Estimates, from a fitted model

Table. ML-estimated volume per atom [Å³ per atom].
H₉WS₄O₃ is 13.21
Ba₂CaPO₆ [Fm-3m] is 13.60
Sb₁₄Pt₃ is 26.1
LuBPd is 15.16
Rb₂Bi₄Se₇ [C2/c] is 31.7
Nd₄P₃ is 25.3
BaLi2V2MoH8O4 [P21/c] is 10.10
KNiSn₃ is 25.1
La₃Fe₅O₁₂ is 12.91
Ba3Pt8 [Pnma] is 20.8
Rb2HgPtCl6 is 28.5
Sr₃CuVO₆ [R-3c] is 13.58
Ba0.92Sr0.08ZrF6 is 14.65
BaMnGeSe₄ is 28.7
GeP₂H₂SO₇ is 13.06
SrCuW is 23.0
Tl₇VHg₆Se₁₂ is 28.1
S₃CoAs is 19.11
Rb₂NbAgSe₀.₁₂S₃.₈₈ is 29.6
Sn3Ni4As4 is 16.95
Ni₀.₈W₂C₀.₂ is 13.56
europium(II) bromide [P2₁/c] is 31.8
NaRbN₂O₆ is 14.76
Ba₃NaLa₃Se₆O₂₀ is 16.51